Estimated by a model fitted to DFT

According to ML-r²SCAN+rVV10, a film of Cs2GeF6 (111) (Fm-3m) on Cu3AsS4 (010) (Pmn21) has an ideal work of separation of 0.17 J m⁻². At the ML-r²SCAN+rVV10 level, Cmcm ZrSi(001) on Pnma BaI2(101) (remark: this method failed a lab check: work of separation) shows an ideal work of separation of 0.64 J m⁻². According to ML-r²SCAN+rVV10, a film of IrGe4 (0001) (P3121) on Nb2B3 (010) (Cmcm) has an ideal work of separation of 3.53 J m⁻². According to ML-r²SCAN+rVV10, a film of TeO2 (100) (P41212) on Ag2BaSnSe4 (001) (I222) has an ideal work of separation of 0.33 J m⁻². According to ML-r²SCAN+rVV10, a film of Nb3B2 (100) (P4/mbm) on AuSn4 (001) (Ccce) has an ideal work of separation of 2.52 J m⁻². At the ML-r²SCAN+rVV10 level, a film of LaPt2 (111) (Fd-3m) on Ba5Nb4O15 (0001) (P-3m1) (remark: this method failed a lab check: work of separation) shows an ideal work of separation of 2.05 J m⁻². At the ML-r²SCAN+rVV10 level, a film of W2C (101) (Pbcn) on CuRhO2 (10-14) (R-3m) (remark: this method failed a lab check: work of separation) shows an ideal work of separation of 4.14 J m⁻². At the ML-r²SCAN+rVV10 level, a film of Rb2Se (111) (Fm-3m) on Sb2Te3 (0001) (R-3m) shows an ideal work of separation of 0.2 J m⁻². At the ML-r²SCAN+rVV10 level, Fm-3m K2Te(111) on Cmc21 Si2N2O(010) shows an ideal work of separation of 1.02 J m⁻². According to ML-r²SCAN+rVV10, a film of Ag2SeO4 (011) (Fddd) on CaZrO3 (001) (Pnma) has an ideal work of separation of 1.36 J m⁻². According to ML-r²SCAN+rVV10, a film of NbSe2 (0001) (P63/mmc) on Li (110) (Im-3m) has an ideal work of separation of 2.24 J m⁻². At the ML-r²SCAN+rVV10 level, P63/mmc Mg(10-11) on Pm-3m TiTc(111) shows an ideal work of separation of 2.62 J m⁻². At the ML-r²SCAN+rVV10 level, a film of NbTe2 (10-1) (C2/m) on Ba3SiO5 (001) (I4/mcm) (remark: this method failed a lab check: work of separation) shows an ideal work of separation of 0.66 J m⁻². At the ML-r²SCAN+rVV10 level, a film of Ba2ZnAs2 (110) (Ibam) on KLaTe2 (0001) (R-3m) shows an ideal work of separation of 0.63 J m⁻². At the ML-r²SCAN+rVV10 level, a film of Pd2B (010) (Pnnm) on Ca (110) (Fm-3m) shows an ideal work of separation of 2.88 J m⁻². According to ML-r²SCAN+rVV10, a film of ZrB2 (0001) (P6/mmm) on HoMg (100) (Pm-3m) has an ideal work of separation of 4.14 J m⁻².